Estimated by a model fitted to DFT

We ran ML-HSE06 on the Ga_O-N_O complex in zircon-type HfSiO4 and found that its binding energy at E_F = the conduction band's bottom is -0.84 eV. We ran surrogate HSE06 on Si on O's site next to interstitial Be in monoclinic ZrO2 and found that its binding energy in the neutral charge state is 3.97 eV.